ML estimates for possibly hypothetical materials (not first-principles results)

Formula  Space group  Method  Remark  Amorphous limit of the lattice thermal conductivity [W/m-K]
Ag4NiSn  I422  ML-r2SCAN  probably metallic, and in good metals electrons carry most of the heat  0.607